AlHfBaON glass (35.3 at.% Al, 4.1 at.% Hf, 1.6 at.% Ba, 51.3 at.% O and 7.7 at.% N) by ML-r²SCAN+rVV10 (remark: a learned potential made the glass) → Young's modulus 155 GPa
Ni3SnTe4 (R-3m) by ML-r²SCAN → E_form -0.18 eV atom⁻¹